Values estimated by a neural network for known or invented materials

We ran ML-HSE06 on KRbCrSbCl8 (P1) and found that its predicted band gap is 3.08 eV.
We ran ML-r²SCAN on SrAl4SnO9 (P63mc) and found that its ΔE_f is -3.03 eV atom⁻¹.
When Sr2Au2BiSb (P-6m2) is calculated with ML-HSE06, the predicted band gap is 0.00 eV.
When CrAsS4 in bilayer form is calculated with ML-r2SCAN+rVV10 (remark: this method failed a lab check), the work of adhesion is 0.263 J/m2.
We ran ML-r²SCAN on amorphous Ta59Si32Mo9 oxide (remark: a learned potential made the glass) and found that its static dielectric constant ε_0 is 11.7.
When Ca3EuCl4F4 (P4mm) is calculated with ML-r²SCAN, the m_h is 48 mₑ.
When Al0.8125Ga0.1875As0.4375Sb0.5625/In0.25Ga0.75Sb on GaSb(001) is calculated with ML-HSE06+SOC (remark: this method failed a lab check), the VBM of Al0.8125Ga0.1875As0.4375Sb0.5625 relative to In0.25Ga0.75Sb is -0.58 eV.
When La vacancy hopping in LaHg6Sb3O11 (P1) (ion charge: 3, path: the easiest) is calculated with ML-HSE06 on a learned potential's paths, the migration barrier is 2.45 eV.
We ran an ML model of a dielectric-dependent hybrid+SOC on the interface of PbTi0.25Hf0.75O3 with KTaO3 on a (001) NaSbO3 substrate (remark: this method failed a lab check) and found that its CBM of KTaO3 relative to PbHf0.75Ti0.25O3 is -0.39 eV.
When Rb3FeO3 (P213) is calculated with ML-r2SCAN and r2SCAN+rVV10, the total (electronic + ionic) dielectric constant is 8.6.
When Cs2ReBr5Cl (I4mm) is calculated with ML-r2SCAN+rVV10 (remark: without LO-TO splitting), the highest-frequency Γ mode without LO–TO splitting is 291 1/cm.
When a-(Al2O3)0.562(B2O3)0.223(SiO2)0.214 is calculated with ML-r2SCAN+rVV10 (remark: a learned potential made the glass), the elastic modulus (E) is 110 GPa.
We ran ML-r²SCAN on Pr12Mn6In3Ag6Rh2Br3 (Pmm2) (remark: 4f levels left out) and found that its predicted band gap is 0.00 eV.
When a-(HfO2)0.6(SiO2)0.22(WO3)0.18 is calculated with ML-r2SCAN with HSE06's shift (remark: a learned potential made the glass; this method failed a lab check), the predicted optical band gap E_g from the Tauc plot is 4.33 eV.
We ran ML-r2SCAN+rVV10 on PdAuIn2 (Cmcm) and found that its compression modulus is 109 GPa.
We ran ML-r²SCAN on the (10-12) surface of Hf4Al3 (P6/mmm) and found that its workfunction is 3.96 eV.